1. amorphous silicon tantalum oxide (Ta/(Si+Ta) = 0.28): ML-DFT-r2SCAN (remark: a learned potential made the glass) ΔEf -2.92 eV atom⁻¹
2. amorphous Ge10Ga12Te78: ML-r²SCAN+D3 (remark: a learned potential made the glass) ΔEf -0.02 eV atom⁻¹
3. amorphous SrSiON (23.8 at.% Sr, 21.1 at.% Si, 33.6 at.% O and 21.5 at.% N): ML-DFT-r2SCAN (remark: a learned potential made the glass) ΔEf -2.36 eV atom⁻¹
4. amorphous SiTaLaON (25.8 at.% Si, 7.7 at.% Ta, 3.3 at.% La, 37.9 at.% O and 25.3 at.% N): ML-DFT-r2SCAN (remark: a learned potential made the glass) ΔEf -2.16 eV atom⁻¹
5. amorphous aluminum silicon lanthanum oxide (Si/(Al+Si+La) = 0.36, La/(Al+Si+La) = 0.12): ML-DFT-r2SCAN (remark: a learned potential made the glass) ΔEf -3.13 eV atom⁻¹
6. amorphous Se-As-Si (13 at.% As and 7 at.% Si, balance Se): ML-r²SCAN+D3 (remark: a learned potential made the glass) ΔEf -0.04 eV atom⁻¹
7. amorphous lanthanum silicon titanium oxide (Si/(La+Si+Ti) = 0.45, Ti/(La+Si+Ti) = 0.04): ML-DFT-r2SCAN (remark: a learned potential made the glass) ΔEf -3.40 eV atom⁻¹
8. amorphous S-As-Te (19 at.% As and 12 at.% Te, balance S): ML-r²SCAN+D3 (remark: a learned potential made the glass) ΔEf 0.04 eV atom⁻¹
9. amorphous Si67Sc23Nb10 oxide: ML-DFT-r2SCAN (remark: a learned potential made the glass) ΔEf -3.05 eV atom⁻¹
10. amorphous magnesium silicon aluminum oxide (Si/(Mg+Si+Al) = 0.33, Al/(Mg+Si+Al) = 0.16): ML-DFT-r2SCAN (remark: a learned potential made the glass) ΔEf -2.96 eV atom⁻¹
11. amorphous Si85Ti11Y4 oxide: ML-DFT-r2SCAN (remark: a learned potential made the glass) ΔEf -2.98 eV atom⁻¹
12. amorphous SiSrMgON (21.8 at.% Si, 17.6 at.% Sr, 2.5 at.% Mg, 46.4 at.% O and 11.6 at.% N): ML-DFT-r2SCAN (remark: a learned potential made the glass) ΔEf -2.73 eV atom⁻¹